Estimates, from a fitted model

Columns: ML-estimated compression modulus [gigapascals]; ML-estimated atomic volume [Å³ per atom]; ML-estimated Debye θ [kelvin]
Ag3EuC3O9 | 70 12.45 273
AlSb3Pd2 | 96 21.0 246
Tl6Si2Pb4Se9S8 | 23.4 27.5 143
CeCu9Bi3P2 | 94 16.61 230
SrCo2 | 74 18.01 237
Pr5Pd2Sb4 | 72 27.2 226
Co0.1Rh0.9 | 260 13.55 466
BaHN | 36.8 17.69 225
Rb4ZrO4 | 36.2 22.7 210
O9Si3SrTi | 119 12.69 598
WAs | 197 16.09 368
P2_1/c Na8CrPO8 | 58 13.02 451
RbAlPdO4 | 52 16.10 326
TiTbRuGe | 122 18.21 313
BaNa3I4Br | 16.6 36.4 148
CdBrF | 40.4 20.4 198
CaCd2 | 41.1 25.7 221
V2Pt | 237 14.16 376
CaKZn3PbF13 | 63 13.50 316
Rb5TaTeO8 | 44.4 18.84 242
PrNbO4 (praseodymium niobate) | 132 13.57 391
Hf4AlN3 | 219 13.53 420
Y2FeS4 | 74 22.8 309
HgSb | 40.0 28.2 140